Estimates for ideal, clean interfaces

ML-predicted r²SCAN+rVV10 gives Ni(001) on top of CeO2(110) (remark: this method failed a lab check: a work of adhesion's change between two substrates) a work of separation of 1.93 J/m2. ML-predicted r²SCAN+rVV10 gives Ta2Se(001) grown on Ge(111) (remark: this method failed a lab check: work of separation) a work of separation of 0.64 J/m2. ML-predicted r²SCAN+rVV10 gives F-43m GaN(111)A on R-3 ScCl3(0001) a work of separation of 1.37 J/m2. ML-predicted r²SCAN+rVV10 gives Fm-3m Ag(110) on I4/mmm Ca4Sb2O(001) (remark: this method failed a lab check: work of separation) a work of separation of 1.05 J/m2.